Crystal & Space group & Case & Functional & Remark & Result \\
\hline
Cu2SiO3 & P63/m & - & ML-r2SCAN & - & m$_{h}$ 6.1 mₑ \\
TiNb$_{5}$C$_{4}$(31$\bar{1}$) surface & C2/m & - & ML-RPBE & - & H adsorption energy (RPBE) -1.00 eV \\
amorphous Mg–Si–Te (26 at.% Mg, 9 at.% Si and 65 at.% Te) & - & - & ML-r2SCAN+rVV10 & a learned potential made the glass & Young's modulus (Y) 25.9 GPa \\
GeSe & R3m & temperature: 300 & ML-r2SCAN+rVV10 & - & isotope-pure κ$_{ph}$ at room temperature, averaged over directions (BTE, r2SCAN) 4.6 W m-1 K-1 \\
C14H18Br2N2Pt & P21/c & - & ML-r2SCAN+rVV10 & - & m$_{h}$ 9.0 mₑ \\
half-Heusler FeNiSb & - & - & ML-r2SCAN & - & ΔE$_{f}$ -0.03 eV/atom \\
amorphous TiZrTaO$_{x}$ (Ti:Zr:Ta = 81:15:4) & - & - & ML-r2SCAN+rVV10 & a learned potential made the glass & volumetric mass density 4.42 g/cm^3 \\
In$_{9}$AgSn$_{2}$TeSe$_{15}$ & R3c & - & ML-r2SCAN+rVV10 & - & m$_{e}$* 0.32 mₑ \\
Sn5P12S5 & Pm & S on P's site, in the growth that favours it most & ML-r2SCAN with HSE06 band edges & further charges may be stable & ΔH$_{f}$ (E$_{F}$ = E$_{VBM}$ + E$_{g}$/2) 0.88 eV \\
W$_{3}$Ni gate on a-HfO$_{2}$ & - & - & ML-r2SCAN & a learned potential made the glass & work of separation W$_{sep}$ without relaxation 2.76 J m⁻² \\
AlN (10$\bar{1}$0)–Ni$_{5}$Ga$_{3}$ interface & - & - & ML-r2SCAN & - & interfacial energy γ 2.15 J m⁻² \\
ErAs (100) [Fm$\bar{3}$m]/Hf$_{2}$S (0001) [P6$_{3}$/mmc] & - & - & ML-r2SCAN+rVV10 & this method failed a lab check & work of separation (WoS) 2.50 J m⁻² \\